Machine-learning estimates, not calculations

Crystal & System & Theory & Migration barrier [eV] \\
\hline
4H-silicon carbide & diffusion of Si-site O via Si vacancies, -2 charge state & ML-DFT-r2SCAN & 6.07 \\
corundum aluminium oxide & Co diffusing interstitially, +2 charge state & ML-estimated DFT-r2SCAN & 3.22 \\
wurtzite zinc(II) oxide & diffusion of Zn-site As via Zn vacancies, -1 charge state & estimated DFT-HSE06 & 1.97 \\
rutile germanium oxide & As diffusing interstitially, -1 charge state & ML-DFT-r2SCAN & 1.03 \\